Estimates, from a fitted model

For each compound: ML-estimated volume per atom [Å³]; ML-estimated Debye temperature Θ_D [K]
Mn2WPb3O9 is 13.30 270
TbIn5Co is 22.0 260
VPt2.98B0.02 is 14.45 320
GdSW$_{2}$O$_{8}$ is 14.67 290
RbSrHgC5N5 is 22.1 140
H$_{16}$Ir$_{17}$O$_{4}$ is 8.94 300
K$_{2}$NiC$_{4}$O$_{4}$ is 16.36 320
KP4S8 is 23.9 210
CaSi$_{4}$PH$_{8}$O$_{15}$ is 10.33 500
Yb2Ag2Sn is 23.9 180
SrLi$_{2}$MoN$_{3}$ is 13.82 410
Rb3Tl2Cl9 (R-3c) is 29.4 130
Mn$_{3}$HO$_{2}$NF is 10.90 420
CeBiSe is 28.6 200
Ag$_{2}$Au$_{4}$S$_{3}$ is 20.8 100
Li4Zn0.4Ni0.6TeO6 is 9.33 550
PtRh$_{3}$ is 14.05 420
YbGa$_{8}$Ni$_{2}$ (Pbam, orthorhombic) is 16.35 300
AgErO2 is 15.92 270
B$_{32}$Ir$_{8}$Ni$_{3}$ is 8.48 540
Fe$_{3}$Pb is 14.79 260
Eu$_{2}$BaBi$_{2}$S$_{4}$F$_{4}$ is 21.2 240
Tb$_{4}$Gd$_{12}$Fe is 31.9 170
SiSn$_{2}$AsH$_{3}$Cl$_{2}$O$_{3}$ is 17.20 210
Ca$_{3}$CeIr$_{2}$O$_{9}$ is 12.40 390
KMn$_{3}$Cr$_{2}$O$_{8}$(OH)$_{6}$ is 10.82 390
europium(III) iodide (EuI$_{3}$) (R-3, rhombohedral) is 41.1 110
Ag$_{2}$P$_{2}$S$_{5}$ (C2/c, monoclinic) is 20.9 180
RbLi3Cu2C3OF2 is 14.14 320
ScMnAsO$_{5}$ is 12.59 480
Cs$_{2}$ReI$_{6}$ is 42.0 96
DyHN$_{3}$O$_{6}$ is 11.60 290